| formula | space group | system | method | remark | result |
|---|---|---|---|---|---|
| Li$_{2}$CN$_{2}$ (dilithium cyanamide) | #139 | cobalt substituting for lithium | ML-r²SCAN with HSE06 band edges | further charges may be stable | transition level above valence band (0/-1) 4.35 eV |
| AgBiO2 | Cc | - | ML-r²SCAN | - | mean electron mass 0.70 m_e |
| Y$_{3}$AlN$_{4}$ (yttrium aluminum nitride) | #65 | neutral missing nitrogen atom, N-rich regime | ML-r²SCAN | - | defect formation energy 2.68 eV |
| MgTi2NbN4 | Cmmm | (110) surface | ML-r²SCAN | - | work function 3.15 eV |
| Sr-Ag-Pt-Au compound Sr$_{5}$AgPt$_{4}$Au$_{24}$ | #11 | - | ML-r²SCAN | - | plasma frequency 3.82 eV |
| non-crystalline Sb$_{26}$Ge$_{74}$ | - | - | ML-r²SCAN with HSE06's shift | a learned potential made the glass; this method failed a lab check | estimated Tauc gap 0.27 eV |
| non-crystalline As$_{23}$Ge$_{23}$Se$_{54}$ | - | - | ML-r²SCAN+rVV10 | a learned potential made the glass | formation energy -0.11 eV/atom |
| TiP/β-Ga$_{2}$O$_{3}$($\bar{2}$01) | - | - | ML-r²SCAN with HSE06 band edges | this method failed a lab check | electron barrier -0.18 eV |
| C$_{11}$H$_{13}$N$_{5}$(1 1 3) surface | #21 | - | ML-r²SCAN+rVV10 | - | ionization energy 5.53 eV |
| Mn3CoRu2Sb3 | Cmmm | (110) surface | ML-RPBE | - | adsorption energy of N by RPBE -0.05 eV |
| CaMn6As4 | P-6m2 | - | ML-r²SCAN | - | plasma frequency 1.78 eV |
| Al$_{2}$CaPo$_{4}$ | #6 | - | ML-r²SCAN | - | electronic permittivity by r2SCAN 8.7 |
| non-crystalline 29.9Al$_{2}$O$_{3}$-42.5HfO$_{2}$-18.9Nb$_{2}$O$_{5}$-8.7Sc$_{2}$O$_{3}$ (mol%) | - | - | ML-r²SCAN+rVV10 | a learned potential made the glass | Young's modulus 130 GPa |
| Mg$_{7}$In$_{2}$Ga$_{2}$N$_{8}$ (magnesium indium gallium nitride) | #42 | - | ML-HSEsol | - | electronic permittivity 6.05 |
| LaScO$_{3}$/YLuO$_{3}$ heterojunction, pseudomorphic on SrTiO$_{3}$(001) | - | - | an ML model of a dielectric-dependent hybrid+SOC | this method failed a lab check | electron barrier from the first layer into the second 0.51 eV |
| Sc$_{2}$ZrFeC$_{4}$ (scandium zirconium iron carbide) | #187 | - | ML-r²SCAN | - | bulk modulus 179 GPa |
| Cd3BeTe4 | P-43m | (100) surface, from the bulk band edges | ML-HSE | - | ionization energy 5.41 eV |
| SrMo2Ir2O11 | R3m | - | ML-GGA-PBEsol | - | phonon-limited resistivity at 300 K 110 μΩ cm |
| Ca0.5Pb0.5SnO3/Sr0.5Ca0.5ZrO3 on LaGaO3(001) | - | - | an ML model of a dielectric-dependent hybrid+SOC | this method failed a lab check | hole barrier from the first layer into the second 1.26 eV |
| non-crystalline Ge$_{25}$Se$_{57}$S$_{18}$ | - | - | ML-r²SCAN+rVV10 | a learned potential made the glass | formation energy -0.15 eV/atom |
| Ba3Nd10Mg2Sn4Sb6 | I4mm | (100) surface | ML-r²SCAN+rVV10 | - | work function 3.44 eV |
| Nb$_{2}$PtTe$_{6}$ (niobium platinum telluride) | #12 | (0 0 1) surface plane | ML-r²SCAN+rVV10 | - | work function 4.98 eV |
| Ir3O4 | Fd-3m | - | ML-r²SCAN+U | - | plasma frequency 2.55 eV |
| Zn in Ni at 800 K | - | - | ML-r²SCAN | - | free energy of segregation to grain boundaries -0.17 eV |
| AuGa on ZnS(001) | - | - | ML-r²SCAN | - | interface energy 0.70 J/m² |
| Cd$_{2}$ScFr$_{8}$Ge$_{4}$S$_{16}$ | #9 | - | ML-r²SCAN | - | static permittivity 8.8 |
| film of Cu$_{3}$Sn(100) (Pmmn) on BiSe$_{2}$(100) (C2/m) | - | - | ML-r²SCAN+rVV10 with HSE06 band edges | this method failed a lab check | electron barrier 0.37 eV |
| Tl3CoI5 | I4/mcm | neutral I vacancy, I-rich | ML-r²SCAN+U+rVV10 | - | defect formation energy 2.15 eV |
| LaNb5Cr4 | P4/mmm | La and Nb on each other's sites, charge: 0 | ML-r²SCAN | - | energy to exchange two nearby atoms 1.72 eV |
| CaRhNiGa2 | P4/mmm | - | ML-r²SCAN | - | estimated band gap 0.00 eV |
| Cs$_{6}$AlAs$_{3}$ (cesium aluminum arsenide) | #11 | (2 1 $\bar{1}$) surface plane | ML-r²SCAN+rVV10 | - | surface energy 0.29 J/m2 |
| SrZrO$_{3}$(001) (Pnma)/PbPo(110) (Fm$\bar{3}$m) | - | - | ML-r²SCAN+rVV10 | this method failed a lab check | work of separation 0.65 J/m² |